ML estimates (not first-principles results).

crystal, method, remark, Young's modulus [GPa]
a-Ga0.92Mg0.08O1.46, ML-r2SCAN+rVV10, a learned potential made the glass, 117
a-B10Si77Zr13, ML-DFT (r2SCAN), a learned potential made the glass; the modulus is about 15% above a fully relaxed glass's, 106
a-Hf0.77Zr0.23OxNy (N/(N+O) = 0.75), ML-r2SCAN+rVV10, a learned potential made the glass, 166
a-As51Lu24Se25, ML-r2SCAN+rVV10, a learned potential made the glass, 44.0